Machine-learning estimates, not calculations

Crystal & System & Theory & Remark & Transition level ε(-/2-) measured down from the CBM [eV] \\
\hline
α-Al$_{2}$O$_{3}$ & Fe-for-Al substitution complexed with a Fe-for-Al substitution & ML-DFT-HSE06 & shallow levels aren't counted & 3.34 \\